Pu(IO3)4 in P4_2/n, #86 by ML-r2SCAN+rVV10 -> CBM effective mass 32 m0